Machine-learning estimates, not calculations

We ran ML-estimated HSE06 on the C_{Zr}–Sc_{Zr} pair in monoclinic zirconium(IV) oxide [No. 14] and found that its binding energy (positive if they attract) (C_Zr(+3) + Sc_Zr(0) → C_Zr–Sc_Zr(+3)) is 0.74 eV.
When the La_{Ga}–V_{Ga} pair in wurtzite gallium mononitride [No. 186] is calculated with ML-HSE06, the binding energy (positive if they attract) (La_Ga(0) + v_Ga(-2) → La_Ga–v_Ga(-2)) is 0.97 eV.
When the K_{Al}–Sc_{Al} pair in alpha-aluminum(III) oxide is calculated with surrogate HSE06 (remark: shallow levels aren't counted), the transition level below conduction band (+3/+2) is 8.1 eV.
We ran ML-r2SCAN on migration of the Nb_{Be}–V_{Be} pair in wurtzite beryllium monoxide (2- charge state) and found that its migration barrier is 2.47 eV.
We ran ML-HSE06 on Al on In's site next to Se on O's site in bixbyite In2O3 [Ia-3] (remark: shallow levels aren't counted) and found that its transition level above valence band (+6/+4) is 0.52 eV.
We ran ML-estimated r2SCAN on migration of the S_{O}–V_{O} pair in polar orthorhombic hafnium(IV) oxide (2- charge state) and found that its migration barrier is 3.24 eV.
We ran surrogate HSE06 on the Lu_{Al}–Y_{Al} pair in wurtzite aluminium nitride [No. 186] and found that its binding energy (positive if they attract) (Fermi level at the valence band's top) is -0.05 eV.
When diffusion of interstitial Fe in orthorhombic disilicon dinitride oxide (3+ charge state) is calculated with estimated r2SCAN, the migration barrier is 0.76 eV.